Machine-learning estimates, not calculations

* Sr2Ru3O10(10-1)/NbRh3(100) interface: surrogate r2SCAN+rVV10 work of separation 4.6 J/m²
* iridium(100)/titanium digermanide (010) interface: surrogate r2SCAN+rVV10 work of separation 4.6 J/m²
* indium(110)/Nb2Se(100) interface: surrogate r2SCAN+rVV10 work of separation 1.4 J/m²
* cesium peroxide (011)/silicon(100) interface: surrogate r2SCAN+rVV10 work of separation 0.4 J/m²
* barium selenide (100)/CdZnTe2(100) [zincblende (110)] interface: surrogate r2SCAN+rVV10 work of separation 0.3 J/m²
* titanium monoboride (001)/cubic zirconia(110) interface: surrogate r2SCAN+rVV10 (remark: this method failed a lab check: work of separation) work of separation 2.4 J/m²
* thorium(111)/IrGe4(0001) interface: surrogate r2SCAN+rVV10 work of separation 3.2 J/m²
* Ni2In3(01-11)/copper diselenide (101) interface: surrogate r2SCAN+rVV10 work of separation 1.3 J/m²
* Hf(0001) on Si3N4(0001) (α-silicon nitride structure): surrogate r2SCAN+rVV10 (remark: this method failed its lab check) work of separation 3.4 J/m²
* lead(111)/ditungsten boride (101): surrogate r2SCAN+rVV10 (remark: this method has passed no lab check, and failed one on pairs that react) work of separation 2.3 J/m²
* PaAs(100)/AuSn4(010) interface: surrogate r2SCAN+rVV10 work of separation 1.4 J/m²
* P63/mmc MoS2(0001) on C2/m Ga2O3(100): surrogate r2SCAN+rVV10 work of separation 0.4 J/m²